These calculated values have been blurred a little, so none is exact.

The metastable transition level above valence band (+1/0) that approximate DFT-HSE06 assigns to Ge_{Ga}–Fᵢ in wurtzite GaN (P6₃mc) is 0.57 eV.
The table lists the approximate DFT-HSE06 metastable transition level above valence band (0/-1) for Si_{N}–Va_{N} in β-Si₃N₄ (P6₃/m) as 3.62 eV.
In this work, the metastable transition level above valence band (+2/+1) for F_{O}–Va_{O} in sinoite (Si₂N₂O) at the approximate DFT-HSE06 level is 0.50 eV.
Approximate PBE0 metastable transition level above valence band (+1/0) for O vacancy in InGaZnO4 (P2/m, an ordered alloy): about 2.98 eV.
This section concerns Al_{Zn}–Cl_{Te} in sphalerite ZnTe (remark: Al_Zn–Cl_Te can rearrange into a lower defect), whose metastable transition level above valence band (+2/+1) in approximate DFT-r2SCAN is 1.91 eV.
The metastable transition level above valence band (+4/+3) obtained with approximate DFT-HSE06 for Va_{O}–Va_{O} in α-Al₂O₃ (R3̄c) is about 3.15 eV.
Note on Sr on Zr's site next to Ti on Zr's site in monoclinic ZrO2 (P21/c): metastable transition level above valence band (-1/-2) with approximate DFT-r2SCAN is about 0.4 eV.
